| Formula | Space group | Case | Theory | Site-exchange energy for two neighboring atoms [eV] |
|---|---|---|---|---|
| Sr2SnO4 | I4/mmm | Sr and Sn on each other's sites, charge: 0 | ML-DFT (r2SCAN) | 4.70 |